At the ML-r2SCAN+rVV10 level, the (10-2) surface of RbSi2P3 [C2/c] shows a surface energy of 0.60 J/m².

At the ML-DFT (r2SCAN) level, Dy₂CuGe₆(001) [Amm2, no. 38] shows a surface energy of 1.10 J/m².

At the ML-DFT (r2SCAN) level, a (001)-oriented Hf$_6$O$_{16}$SnTh surface [P-42m] shows a surface energy of 1.42 J/m².

According to ML-DFT (r2SCAN), the (010) surface of LaHfTi6S3O6 [P1] has a surface energy of 1.08 J/m².

At the ML-r2SCAN+rVV10 level, a (0001)-oriented AlIO$_6$Sr surface [P312] shows a surface energy of 1.19 J/m².

According to ML-DFT (r2SCAN), a (120)-oriented P$_3$PrSi surface [Pna2$_1$] has a surface energy of 0.75 J/m².

According to ML-r2SCAN+rVV10, a (010)-oriented BeTe$_3$Zn$_2$ surface [Cc] has a surface energy of 0.48 J/m².

At the ML-r2SCAN+rVV10 level, the (-112) surface of Bi16Se21Te3 [P-1] shows a surface energy of 0.38 J/m².

According to ML-r2SCAN+rVV10, a (0001)-oriented Bi$_2$Hg surface [P-3m1] has a surface energy of 0.39 J/m².

According to ML-r2SCAN+rVV10, a (021)-oriented AgMoNS surface [Pmn2$_1$] has a surface energy of 1.26 J/m².

According to ML-DFT (PBEsol), a (100)-oriented Ir$_2$Pd surface [Fm-3m] has a surface energy of 2.59 J/m².

According to ML-DFT (r2SCAN), a (110)-oriented AgSe$_4$Ti$_2$ surface [P2/m] has a surface energy of 0.33 J/m².

According to ML-DFT (r2SCAN), the (121) surface of Sr2ZnWO6 [I4/m] has a surface energy of 1.08 J/m².

According to ML-DFT (PBEsol), the (001) surface of CaY2HfP4 [P2/m] has a surface energy of 1.09 J/m².

According to ML-DFT (r2SCAN), the (112) surface of La3CuGa10 [Pmmm] has a surface energy of 0.99 J/m².

According to ML-DFT (r2SCAN), a (010)-oriented BaMgO$_6$Pt$_2$ surface [C222$_1$] has a surface energy of 1.06 J/m².

According to ML-DFT (r2SCAN), a (20-21)-oriented GdO$_2$Pb surface [P6$_3$/mmc] has a surface energy of 0.68 J/m².

At the ML-DFT (r2SCAN) level, a (10-2)-oriented Hf$_5$Sb$_{10}$Y$_4$ surface [C2/m] shows a surface energy of 0.65 J/m².

At the ML-r2SCAN+rVV10 level, a (001)-oriented CrMg$_2$N$_4$Ta surface [P2/m] shows a surface energy of 1.98 J/m².

At the ML-DFT (r2SCAN) level, a (001)-oriented GeS$_8$Sn$_3$ surface [C2/m] shows a surface energy of 0.10 J/m².

At the ML-DFT (r2SCAN) level, the (11-20) surface of Ti3Mo4C5 [R-3m] shows a surface energy of 2.71 J/m².

According to ML-DFT (r2SCAN), a (01-12)-oriented B$_6$Co$_2$Lu$_5$ surface [R-3m] has a surface energy of 1.81 J/m².

According to ML-DFT (r2SCAN), a (001)-oriented Fr$_2$InO$_4$ surface [I4/mmm] has a surface energy of 0.14 J/m².

According to ML-DFT (r2SCAN), a (30-2)-oriented F$_9$PdPt$_2$ surface [C2] has a surface energy of 0.34 J/m².